Ca₆YGa₂₂PdAu₄ (space group Cmm2) by ML-r²SCAN -> λ_dip (reflectance) 574 nm
Mg₄Ti₂SnAl (space group P-6m2) by ML-r²SCAN -> λ_dip (reflectance) 463 nm
Ni₂Co₂SeS₇ (space group Pm) by ML-r²SCAN -> λ_dip (reflectance) 590 nm
ordered Hf₀.₂₅Zr₀.₇₅C (space group Pm-3m) by ML-r²SCAN -> λ_dip (reflectance) 446 nm
Zn₈Fe₂Ni₇Ag₂Pd (space group R3m) by ML-r²SCAN -> λ_dip (reflectance) 471 nm
BaTiSe₃ (space group Cmc2₁) by ML-r2SCAN+rVV10 -> λ_dip (reflectance) 483 nm
HfCuGa5 (space group P4/mmm) by ML-r²SCAN -> λ_dip (reflectance) 534 nm
Ti4MnC5 (space group R-3m) by ML-r²SCAN -> λ_dip (reflectance) 590 nm
Hf6Ta3Nb8In3Si2C10 (space group P63/mmc) by ML-r²SCAN -> λ_dip (reflectance) 488 nm
Nb₂GaTe₆ (space group C2/m) by ML-r2SCAN+rVV10 -> λ_dip (reflectance) 549 nm
SrScPd₂ (space group P4/mmm) by ML-r²SCAN -> λ_dip (reflectance) 419 nm
La₂AuBi₄ (space group P-4m2) by ML-r2SCAN+rVV10 -> λ_dip (reflectance) 603 nm
Sc6IrP2 (space group P-62m) by ML-r²SCAN -> λ_dip (reflectance) 479 nm
ScZrCoRh (space group F-43m) by ML-r²SCAN -> λ_dip (reflectance) 495 nm
ZrAg₃In (space group Cmcm) by ML-r²SCAN -> λ_dip (reflectance) 456 nm
Ba₃Y₄S₈ (space group P-4) by ML-r²SCAN -> λ_dip (reflectance) 656 nm
AgScAl₂ (space group C2/c) by ML-r²SCAN -> λ_dip (reflectance) 457 nm
Y₃Au₂Ge₄ (space group C2/m) by ML-r²SCAN -> λ_dip (reflectance) 447 nm
Ag2Nb3AsS6 (space group Amm2) by ML-r²SCAN -> λ_dip (reflectance) 514 nm
Ti4GeB4N (space group R3m) by ML-r²SCAN -> λ_dip (reflectance) 510 nm
Mg₆GeSn₂ (space group Immm) by ML-r²SCAN -> λ_dip (reflectance) 518 nm
Sc₆PdSe₂ (space group Amm2) by ML-r²SCAN -> λ_dip (reflectance) 422 nm
Cu2PS3 (space group Cmc21) by ML-r²SCAN -> λ_dip (reflectance) 622 nm
Ba₂Sr₄TaAl₂ (space group P4/mmm) by ML-r²SCAN -> λ_dip (reflectance) 469 nm
La₂Pd₃PtGe₄ (space group P-4m2) by ML-r²SCAN -> λ_dip (reflectance) 438 nm
Ca₂ZnGa₁₁C (space group P6₃/mmc) by ML-r²SCAN -> λ_dip (reflectance) 605 nm
ordered Mg₀.₂₅Zn₀.₇₅Au (space group Im-3m) by ML-r²SCAN -> λ_dip (reflectance) 640 nm
Ta₃Ru₄Cu (space group Pmmm) by ML-r²SCAN -> λ_dip (reflectance) 518 nm
LaSc2SiC (space group P4/mmm) by ML-r²SCAN -> λ_dip (reflectance) 484 nm
Sr₂La₃Sb₄Ir₃Pt₂ (space group P-6m2) by ML-r2SCAN+rVV10 -> λ_dip (reflectance) 549 nm
ScHf2N2 (space group Immm) by ML-r²SCAN -> λ_dip (reflectance) 569 nm
InSrRh2Sn2 (space group P4mm) by ML-r2SCAN+rVV10 -> λ_dip (reflectance) 490 nm